{"formula": "a-(Ga₂O₃)₀.₃₅₁(TiO₂)₀.₃₆₅(BaO)₀.₂₈₄", "xc": "ML-r²SCAN+rVV10", "remark": "a learned potential made the glass", "density [g/cm³]": 4.75}
{"formula": "a-(GeO₂)₀.₅₂(TiO₂)₀.₂₅(SiO₂)₀.₂₃", "xc": "ML-r²SCAN+rVV10", "remark": "a learned potential made the glass", "density [g/cm³]": 3.28}
{"formula": "a-(ZrO₂)₀.₅₉₁(Y₂O₃)₀.₁₃₆(HfO₂)₀.₁₉₃(SiO₂)₀.₀₈", "xc": "ML-r²SCAN+rVV10", "remark": "a learned potential made the glass", "density [g/cm³]": 5.94}
{"formula": "amorphous P56Y28Si16 oxynitride with 50% N", "xc": "ML-r²SCAN+rVV10", "remark": "a learned potential made the glass", "density [g/cm³]": 3.64}
{"formula": "a-Ag₁₃S₈₇", "xc": "ML-r²SCAN+rVV10", "remark": "a learned potential made the glass", "density [g/cm³]": 3.00}
{"formula": "a-Pb₂₆P₂₀S₅₄", "xc": "ML-r²SCAN+rVV10", "remark": "a learned potential made the glass", "density [g/cm³]": 4.64}
{"formula": "a-(Nb₂O₅)₀.₄₄₉(ZrO₂)₀.₅₅₁", "xc": "ML-r²SCAN+rVV10", "remark": "a learned potential made the glass", "density [g/cm³]": 4.79}
{"formula": "W₈₀Si₁₀B₁₀ metallic glass (at.%)", "xc": "ML-DFT (r2SCAN)", "remark": "a learned potential made the glass", "density [g/cm³]": 16.62}